{"compound": "TiO₂(001) (anatase structure)/Sb(0001) interface", "method": "ML-r2SCAN+rVV10", "remark": "this method failed a lab check", "interface separation energy [J m-2]": 0.4}